- Ag₂C₃F₂O₉Pb₃ (P6₃/mmc): ML-r2SCAN+rVV10 and r2SCAN averaged LO-phonon energy E_LO 30.9 meV
- B₃GeK (R-3m): ML-r2SCAN meta-GGA averaged LO-phonon energy E_LO 44.7 meV
- Br₂O₁₅S₄ (P1): ML-r2SCAN+rVV10 and r2SCAN averaged LO-phonon energy E_LO 52.7 meV
- Ca₆Sc₃InS₁₁ (calcium scandium indium sulfide) (P2₁): ML-r2SCAN+rVV10 and r2SCAN averaged LO-phonon energy E_LO 36.1 meV
- chromium(III) arsenite (R3m): ML-r2SCAN meta-GGA averaged LO-phonon energy E_LO 77.2 meV
- AgAu₂PS₄ (I-42d): ML-r2SCAN+rVV10 and r2SCAN averaged LO-phonon energy E_LO 23.8 meV
- UIn2Mo7O20 (I41/a): ML-r2SCAN meta-GGA averaged LO-phonon energy E_LO 54.1 meV
- Mg2Ti3O8 (R-3m): ML-r2SCAN meta-GGA averaged LO-phonon energy E_LO 79.3 meV
- ordered CdTe₀.₅S₀.₅ (R3m): ML-r2SCAN+rVV10 and r2SCAN averaged LO-phonon energy E_LO 27.8 meV
- ErIn₂O₁₄Sb₂Y₃ (P-3m1): ML-r2SCAN meta-GGA averaged LO-phonon energy E_LO 57.6 meV
- calcium selenide (Fm-3m): ML-r2SCAN meta-GGA averaged LO-phonon energy E_LO 32.4 meV
- O₆PSbSr (P312): ML-r2SCAN meta-GGA averaged LO-phonon energy E_LO 62.9 meV
- Ba₂HfSe₂Te₂ (P4₁2₁2): ML-r2SCAN+rVV10 and r2SCAN averaged LO-phonon energy E_LO 17.3 meV
- K2Na2CdP2 (R-3m): ML-r2SCAN meta-GGA averaged LO-phonon energy E_LO 24.3 meV
- La₄Y₃FeO₁₂ (lanthanum yttrium iron oxide) (P2/c): ML-r2SCAN meta-GGA averaged LO-phonon energy E_LO 62.2 meV
- Rb3Tm3SnTe7 (R-3m): ML-r2SCAN+rVV10 and r2SCAN averaged LO-phonon energy E_LO 16.2 meV
- CsRuSiS4 (P21): ML-r2SCAN+rVV10 and r2SCAN averaged LO-phonon energy E_LO 21.8 meV
- Bi₂OTe₂ (R-3m): ML-r2SCAN+rVV10 and r2SCAN averaged LO-phonon energy E_LO 23.8 meV
- NdY₃S₆ (neodymium yttrium sulfide) (P2₁/m): ML-r2SCAN meta-GGA averaged LO-phonon energy E_LO 38.8 meV
- C₈H₁₈BBr₂NO₂ (P-1): ML-r2SCAN+rVV10 and r2SCAN averaged LO-phonon energy E_LO 35.3 meV
- B₂O₆Sr₂Zn (R-3m): ML-r2SCAN meta-GGA averaged LO-phonon energy E_LO 52.5 meV
- Bi₃TaO₇ (bismuth tantalum oxide) (P-1): ML-r2SCAN meta-GGA averaged LO-phonon energy E_LO 58.6 meV
- ZnAl2S4 (Cm): ML-r2SCAN+rVV10 and r2SCAN averaged LO-phonon energy E_LO 46.1 meV
- Mg₂NiO₃ (magnesium nickel oxide) (Cc): ML-r2SCAN meta-GGA averaged LO-phonon energy E_LO 79.4 meV